Surrogate-model predictions for possibly hypothetical materials

formula; space group; method; mean electron effective mass [electron masses]
HfMg2PtCl12; P-31c; ML-r2SCAN+U; 8.7
Y2OF4; I41/a; ML-r2SCAN; 1.66
tetragonal Br₄F₂TeTl₂; I4/m; ML-r2SCAN+rVV10; 0.63
tetragonal Ca₂CuLiN₂; P4₂/mnm; ML-r2SCAN; 0.66
rhombohedral B₂Na₂O₆Sn; R-3; ML-r2SCAN; 0.58
tetragonal Al₂CuO₄; I4/mmm; ML-r2SCAN; 1.50
trigonal CdCl₂OsTe₂; P-3m1; ML-r2SCAN+rVV10, without spin-orbit coupling; 0.66
RbZn4(BO3)3; P2/c; ML-r2SCAN; 0.48
HfTi5Ag2O13; P21; ML-r2SCAN; 4.9
K3Se2Te; P-62m; ML-r2SCAN+rVV10; 0.32
C17H16INO2; P21; ML-r2SCAN+rVV10; 6.9
monoclinic AsCa₄I₅; C2/m; ML-r2SCAN+rVV10; 0.52
tetragonal BiFSe₂Zn; P4/nmm; ML-r2SCAN+rVV10; 0.200
orthorhombic S₄Sc₂Zn; Imma; ML-r2SCAN; 0.41
orthorhombic CH₄AgClN₂Se; Pbca; ML-r2SCAN+rVV10; 0.90
Ra2ErCr5O16; I4122; ML-r2SCAN+U; 14.3
PbGe53; F-43m; ML-r2SCAN; 0.100
monoclinic GdO₂₄Sc₁₅; Pm; ML-r2SCAN; 2.21
monoclinic Fe₃Ga₄Ho₉InS₂₃; P2₁; ML-r2SCAN; 8.5
tetragonal K₃PaSe₃Sn₂Te₃; P-42m; ML-r2SCAN+rVV10; 8.6
orthorhombic ordered RbSe₀.₅S₀.₅; Pnma; ML-r2SCAN+rVV10; 0.93
rhombohedral GaInO₆Sc₂; R3; ML-r2SCAN+U; 0.44
monoclinic FMnNa₂O₄P; P2₁/c; ML-r2SCAN+U; 0.51
C4P2F12; P-1; ML-r2SCAN; 4.3